Formula  Space group  System  Method  Remark  Result
Al0.83Hf0.17O0.792N0.528 glass  -  -  ML-r²SCAN with HSE06's shift  a learned potential made the glass; this method failed a lab check  estimated Tauc gap 4.25 eV
MgIn2Te4 (magnesium indium telluride)  #82  -  ML-HSE06 hybrid DFT  -  electronic permittivity 7.27
HfFePSe6  #102  -  ML-r²SCAN+U  -  shear modulus 13.7 GPa
Al3ScN4  #8  Mg_Al defect  ML-r²SCAN with HSE06 band edges  further charges may be stable  transition level above valence band (0/-1) 0.91 eV
single-layer ZrSe2 in contact with ZrSiTe  -  -  ML-r²SCAN+rVV10  -  unrelaxed work of separation 0.27 J/m²
CaIr gate on a-ZrO2  -  -  ML-r2SCAN meta-GGA  a learned potential made the glass  unrelaxed work of separation 2.94 J/m²
Zr2VSr3O9  #164  -  ML-r2SCAN meta-GGA  -  plasma frequency 1.13 eV
C6H6CdN8O4  #15  -  ML-r2SCAN meta-GGA  -  hole mass 11.5 m_e